Compound	Symmetry	Method	γ_surf [J/m2]
AgSrAs(11-21)	P-62m, #189	ML-r²SCAN	0.73